Surrogate-model predictions

Compound; Theory; Remark; Ideal work of separation [J/m2]
monoclinic cobalt monogermanide (110)/rhombohedral Sb2TeSe2 (0001); ML-predicted r²SCAN+rVV10; this method failed a lab check: work of separation; 1.1
L12 trinickel silicide (110)/monoclinic ditellurium pentoxide (001); ML-predicted r²SCAN+rVV10; this method failed a lab check: work of separation; 1.7
orthorhombic molybdenum diphosphide (111)/orthorhombic disilicon dinitride oxide (100); ML-predicted r²SCAN+rVV10; this method failed a lab check: work of separation; 2.2
orthorhombic Ge2ON2 (110)/tetragonal tungsten trioxide (001); ML-predicted r²SCAN+rVV10; -; 0.8
tetragonal MnPd (101)/orthorhombic magnesium silicon nitride (100); ML-predicted r²SCAN+rVV10; this method failed a lab check: work of separation; 2.1
P63/mmc Ti2GaN(0001) on P21/m TaSe3(10-1); ML-predicted r²SCAN+rVV10; -; 2.6
tetragonal dihafnium silicide (001)/chalcopyrite silver indium telluride (001); ML-predicted r²SCAN+rVV10; this method failed a lab check: work of separation; 2.6
MgCu2-type YNi2 (100)/hexagonal hafnium (10-10); ML-predicted r²SCAN+rVV10; -; 3.6
cubic ZrMo2 (111)/orthorhombic AuSn4 (010); ML-predicted r²SCAN+rVV10; -; 3.5
I4/mcm Mo2B(001) on Fm-3m NdS(100); ML-predicted r²SCAN+rVV10; -; 2.6
hexagonal yttrium disilicide (10-10)/orthorhombic copper germanium telluride (010); ML-predicted r²SCAN+rVV10; -; 0.9
titanium disilicide (010) (Cmcm)/hexagonal NbAu2 (11-20); ML-predicted r²SCAN+rVV10; -; 3.7
cubic ScPt (110)/body-centered cubic tantalum (110); ML-predicted r²SCAN+rVV10; -; 4
R-3m KPrS2(0001) on Pnma BaCu2Se2(100); ML-predicted r²SCAN+rVV10; -; 0.7
orthorhombic iron carbide (110)/body-centered cubic niobium (111); ML-predicted r²SCAN+rVV10; -; 4.6
Pnma LaAsTe(001) on R-3m Bi2GeTe4(0001); ML-predicted r²SCAN+rVV10; -; 0.5
R-3m KPrO2(10-14) on I-42d AgAlS2(101); ML-predicted r²SCAN+rVV10; -; 0.7
β-Ta2N (10-10)/α-B6O (01-12); ML-predicted r²SCAN+rVV10; this method failed a lab check: work of separation; 4.4
tetragonal dinickel boride (110)/cubic barium stannate (100); ML-predicted r²SCAN+rVV10; this method failed a lab check: work of separation; 2.2
copper (001) on Ca-terminated calcium zirconate (010); ML-predicted r²SCAN+rVV10; this method failed a lab check: a work of adhesion's change between two substrates; 1.1
Fm-3m Rb2TeCl6(100) on R-3m KBiS2(11-20); ML-predicted r²SCAN+rVV10; -; 0.4
hexagonal Nb3Se4 (10-10)/orthorhombic nickel monosilicide (001); ML-predicted r²SCAN+rVV10; -; 1.9
silicon carbide (100) (F-43m)/PbFCl-type lanthanum fluorosulfide (001); ML-predicted r²SCAN+rVV10; -; 2.1
cubic cadmium sulfide (110)/cubic magnesium stannide (111); ML-predicted r²SCAN+rVV10; -; 0.8